Formula & Symmetry & Case & Functional & Remark & Result \\
\hline
Ga$_4$Pt$_7$Zn$_{12}$ (001) surface & C2/m, no. 12 & - & ML-RPBE & - & E$_{ad}$ of H using RPBE 0.00 eV \\
cubic SrS(100)/monoclinic AlNbO$_4$(001) interface & - & - & ML-r2SCAN+rVV10 with HSE06 band edges & - & valence band offset of the film with respect to the substrate 2.78 eV \\
SiTa$_2$W & Amm2, no. 38 & - & ML-r2SCAN & - & compression modulus 247 GPa \\
In$_2$MgO$_6$W & P4$_2$nm, no. 102 & - & ML-r2SCAN & - & ε(0) 18.4 \\
Cu$_6$NiY$_2$Zn & C2/m, no. 12 & - & ML-r2SCAN & - & unscreened plasma frequency 4.07 eV \\
CdEu$_2$O$_4$ & Cmmm, no. 65 & - & ML-r2SCAN+U & - & hole mass 2.23 mₑ \\
SrCd2As2 & P-3m1 & (10-13) surface & ML-r2SCAN & - & E$_{surf}$ 0.60 J m⁻² \\
cubic BaSe(100)/cubic OsSi(110) interface & - & - & ML-r2SCAN+rVV10 with HSE06 band edges & - & valence band offset of the film with respect to the substrate -1.70 eV \\
SnGaF5 & C2/m & - & ML-r2SCAN+U, with HSE06's ε∞ & - & ε(0) 22.3 \\
a-Se$_{0.43}$Ge$_{0.36}$As$_{0.21}$ & - & - & ML-r2SCAN with HSE06's shift & a learned potential made the glass; this method failed a lab check & predicted optical band gap (Tauc) 1.00 eV \\
NbRh on AlGaSb2(001) & - & - & ML-r2SCAN with HSE06 band edges & this method failed a lab check & n-SBH 0.52 eV \\
C$_{16}$H$_{12}$N$_2$NiO$_8$S$_4$ & P$\bar{1}$, no. 2 & - & ML-r2SCAN & - & ε(0) 5.20 \\